Estimates, from a fitted model

# ML-estimated a-axis length [Å]; ML-estimated bulk modulus [gigapascals]; ML-estimated energy of formation [eV/at.]; ML-estimated Young modulus [gigapascals]
Ba6In2Ti4O17 (P6_3/mmc) = 5.445 128 -3.1 180
Mn4Ni3CdO12 (Im-3) = 7.09 200 -1.7 220
Er3Al3Re2Ir (P-62m) = 7.77 136 -0.60 140
Ni6Ge2.5P0.5 (P-62m) = 7.03 176 -0.33 140
NdMoCo4 (P6/mmm) = 5.878 149 -0.09 130
Al2BaP2 (P6_3/mmc) = 4.160 57 -0.9 100
TiDy0.04Tc0.96 (Pm-3m) = 3.175 195 -0.46 170
BrCsCu5O10P2 (P-3) = 8.89 56 -1.6 72